ML estimates for possibly hypothetical materials.

ML-r2SCAN+rVV10 with HSE06 band edges gives an orthorhombic AlGaN₂ (010) [wurtzite (10-10)]/monoclinic Y₂Si₂O₇ (110) junction a valence offset (film less substrate) of 1.7 eV.